Machine-learning estimates, not calculations

{"compound": "Nb(110) on TaN(10−10) (tungsten carbide structure)", "method": "ML-predicted r2SCAN+rVV10", "remark": "this method has passed no lab check, and failed one on pairs that react", "work of interfacial separation per unit area [J/m^2]": 3.8}
{"compound": "In (101)/Y5Ge3 (0001) junction", "method": "ML-predicted r2SCAN+rVV10", "interface separation energy [J/m^2]": 2.2}
{"compound": "Ir3Si (110)/Sr3BiN (110) junction", "method": "ML-predicted r2SCAN+rVV10", "remark": "this method failed a lab check: work of separation", "interface separation energy [J/m^2]": 2.5}
{"compound": "C-terminated W2C (110) covered by Al (001)", "method": "ML-predicted r2SCAN+rVV10", "remark": "this method has passed no lab check, and failed one on pairs that react", "work of interfacial separation per unit area [J/m^2]": 2.7}